Surrogate-model predictions

monoclinic ZrO2 (P21/c), Be on Zr's site next to Cu on Zr's site
functional: surrogate HSE06
pair binding energy for (Be(Zr)–Cu(Zr))^{+2} from Be(Zr)^{+1} + Cu(Zr)^{+1} (isolated defects minus complex): 1.08 eV